Approximate values: calculated results with some random noise added.

Property: shift of the electron barrier; system: substitutional Al on Si site 1 of plane 3, with 4 Si nearest neighbors, in sample 11 of an amorphous Ti₀.₅₀Si₀.₅₀ contact to Si; approximate HSE06 (Ansatz, unrelaxed) value: about 0.57 eV.
Method: approximate r²SCAN+rVV10 with HSE06 band edges; property: valence offset (film less substrate); structure: Pbcm PbO(100) on Pnma GeS(100); value: -0.46 eV.
In the case of W_Hf-Sn_Hf in m-HfO₂, the metastable transition level above valence band (0/-1) from approximate r²SCAN is about 3.57 eV.
Evaluating the energy relative to the main interface site (in place of Ge, in the interior of Si0.75Ge0.25) for the Si-on-Si₀.₇₅Ge₀.₂₅(001) heterojunction with Al incorporated on an interfacial Ge or Si lattice site (1.66×10¹⁴ per cm²) (remark: the alloy is an ordered stand-in) with approximate r²SCAN gives 0.06 eV.
For reference, the approximate r²SCAN (VASP, relaxed) segregation energy from the bulk for S for Ge in plane 1 (site 3, with 1 Ti and 3 Si as neighbours) at a contact of amorphous Ti0.50(Si,Ge)0.50 on Si0.5Ge0.5, sample 21 is -2.66 eV.
The approximate HSE number for the binding energy (positive if they attract) (between neutral defects) of Sc_Hf-Al_Zr in monoclinic HfZrO₄ (Pc, an ordered alloy) (remark: the host may rearrange around Al_Zr–Sc_Hf(0); Al_Zr–Sc_Hf can rearrange into a lower defect) is about 1.44 eV.
For the Ru (21-30) grain boundary (structure 2) with C at interstitial site 1, the approximate r²SCAN (Ansatz, on a learned potential's structure, grain ang: 15, mesh ang: 32, relaxed ang: 11) segregation energy per defect is -1.5 eV.
If you need the segregation energy from the bulk for Ga substituting for Si in atomic plane 2 of the interface between amorphous Ti₀.₃₃(Si,Ge)0.67 and Si₀.₅Ge₀.₅ (site 1, coordinated by 1 Ge and 3 Si, sample 4), approximate HSE06+SOC gives about -0.74 eV.
